Values estimated by a neural network for real and hypothetical materials (not calculations).

According to ML-r2SCAN+rVV10, the In_S + S_In antisite pair in In3PS3 (Cmc21) (charge: 0) has a formation energy of a close antisite pair of 3.54 eV.